Note: every value here is a machine-learned estimate of the named method's result; none was calculated or measured. Some random noise has been added.

For reference, the ML-estimated r2SCAN interfacial segregation energy (energy at the preferred interface site, taking the semiconductor interior as zero) for Ga on the Si sublattice at the interface of Rh2Sb on Si(110) (remark: an idealized interface) is -0.90 eV.
Density functional theory with ML-estimated r2SCAN puts the segregation energy (negative when the best interface site is more stable than a site inside the semiconductor) for an extra Ta atom between lattice sites at the interface between amorphous Y2Zr2O7 and Si3Ge(001) (remark: an idealized interface; a learned potential made the glass) at about -0.1 eV.
Within ML-estimated r2SCAN, the interfacial segregation energy for the C-on-Si substitution placed at the TiNi-on-SiGe(110) interface (remark: an idealized interface) comes to -0.8 eV.
For an interstitial B atom where LaGe meets Si(001) (remark: an idealized interface), the ML-estimated r2SCAN bulk-to-interface segregation energy is about -3.29 eV.
As for the LaSe (relaxed from COD 1539378)/Si(111) heterointerface hosting one N atom in place of a host Si atom (remark: an idealized interface), the segregation energy (final minus initial energy as the dopant leaves the semiconductor interior for the best interface site) with ML-estimated r2SCAN comes out at -2.05 eV.
The table lists the ML-estimated r2SCAN energy of segregation (dopant at the optimal interface site minus dopant in the semiconductor) for the Ni_i defect where V2B3 (relaxed from COD 1510956) meets Si(001) (remark: an idealized interface) as -2.0 eV.
When interstitial Pt at the interface of amorphous Si0.6Ca0.4O1.16N0.29 on SiGe(001) (remark: an idealized interface; a learned potential made the glass) is treated with ML-estimated r2SCAN, the segregation energy (final minus initial energy as the dopant leaves the semiconductor interior for the best interface site) is -0.9 eV.
[ML-estimated r2SCAN] The energy of segregation (dopant at the optimal interface site minus dopant in the semiconductor) for the TiSe/Si(001) interface with the Pt interstitial (remark: an idealized interface) is -2.6 eV.
Checked the ML-estimated r2SCAN segregation energy (final minus initial energy as the dopant leaves the semiconductor interior for the best interface site) for the In-on-Ge substitution where amorphous HfO2 meets Ge(001) (remark: an idealized interface; a learned potential made the glass) and got -0.83 eV.
With the ML-estimated r2SCAN functional, the segregation energy (dopant energy at the best interface site minus that inside the semiconductor) for a single Zr interstitial at the interface between CuTe and Si(001) (remark: an idealized interface) works out to -3.4 eV.
As for the Ag_i defect at the plane of contact between TiPt8 and Si(110) (remark: an idealized interface), the solute segregation energy (energy with the dopant at its preferred interface site less that with it in the semiconductor) with ML-estimated r2SCAN comes out at about -1.80 eV.
